crystal; space group; system; method; remark; result
I4/mmm Pa(101) on P63/mmc InGaO3(0001), fit 2; -; -; ML-r2SCAN+rVV10; this method failed a lab check; ideal work of separation (W_sep) 3.64 J m⁻²
C₃F₆NO₂Y₉; #8; -; ML-r²SCAN; -; estimated band gap 0.00 eV
ordered Li₀.₅K₀.₅GaH₄; #166; -; ML-r²SCAN; -; effective mass of electrons 0.60 m_0
NbO(AsO4); P4/n; Sn on As's site; ML-HSE06; further charges may be stable; (0/−) thermodynamic transition level above the valence band edge 1.15 eV
Br₆Ca₂Mn; #14; -; ML-r2SCAN+U+rVV10; -; effective mass of electrons 5.1 m_0
Mg2GeO4; Fd-3m; -; ML-r²SCAN; -; r2SCAN high-frequency relative permittivity 3.21
FeGeHg₃Pr₂S₅; #156; -; ML-r²SCAN; 4f levels left out; estimated band gap 0.24 eV
LaSn₃/AlGaAs₂(001) Schottky junction; -; -; ML-r²SCAN; -; areal energy density of the interface 0.05 J m⁻²
BiKMg; #129; temperature: 300; ML-r²SCAN; -; mean κ_lat at 300 K with no phonon–isotope scattering (r2SCAN phonon BTE) 2.80 W/m-K
AlHO₄₃P₂W₁₅; #2; -; ML-r2SCAN+U; -; effective mass of holes 3.14 m_0
ordered Ba₀.₅Sr₀.₅HF₃; #15; -; ML-r²SCAN; -; effective mass of holes 11.3 m_0
amorphous Si18Te60Sn22; -; -; ML-r2SCAN+rVV10; a learned potential made the glass; Young's modulus E 21.0 GPa